Estimated by a model fitted to DFT

estimated DFT-HSE06 run on low quartz (silica), Br–B complex (BrO–BSi) finished: binding energy Eb (p-type limit, EF = Ev, energy cost of separating the pair) = 1.21 eV
estimated DFT-HSE06 run on monoclinic hafnium oxide (space group #14), Cu–Ca complex (CuHf–CaHf) finished: binding energy Eb (Ca_{Hf}²⁻ + Cu_{Hf}²⁻ -> (Ca_{Hf}-Cu_{Hf})⁴⁻, energy cost of separating the pair) = -0.36 eV